{"formula": "Ag₄Zn₆Al₅Mg₅", "sg": "Cmc2₁, No. 36", "xc": "ML-r²SCAN", "states at the Fermi level [per eV per atom]": 0.250}
{"formula": "Au₃MgGe₂", "sg": "Immm, No. 71", "xc": "ML-r²SCAN", "states at the Fermi level [per eV per atom]": 0.315}
{"formula": "TiGe₆₄", "sg": "P4̄3m, No. 215", "xc": "ML-r²SCAN", "states at the Fermi level [per eV per atom]": 0.0655}
{"formula": "SnAgIn₂La", "sg": "P2/m, No. 10", "xc": "ML-r²SCAN", "states at the Fermi level [per eV per atom]": 0.303}
{"formula": "LaRuBi3", "sg": "P63/mmc", "xc": "ML-r²SCAN", "states at the Fermi level [per eV per atom]": 0.446}
{"formula": "RuBiO₅", "sg": "P1̄, No. 2", "xc": "ML-r2SCAN+rVV10", "states at the Fermi level [per eV per atom]": 0.168}
{"formula": "ErPd2Ga2", "sg": "I4/mmm", "xc": "ML-r²SCAN", "states at the Fermi level [per eV per atom]": 0.537}
{"formula": "Sr6Al2Bi", "sg": "Immm", "xc": "ML-r²SCAN", "states at the Fermi level [per eV per atom]": 0.521}
{"formula": "CuV₂Ru", "sg": "P4₂/mmc, No. 131", "xc": "ML-r²SCAN", "states at the Fermi level [per eV per atom]": 0.79}
{"formula": "La6SrCa2", "sg": "Fmmm", "xc": "ML-r²SCAN", "states at the Fermi level [per eV per atom]": 1.12}
{"formula": "Ba6Zn5", "sg": "Immm", "xc": "ML-r²SCAN", "states at the Fermi level [per eV per atom]": 0.82}
{"formula": "AlCuZr₆", "sg": "I4/mmm, No. 139", "xc": "ML-r²SCAN", "states at the Fermi level [per eV per atom]": 0.87}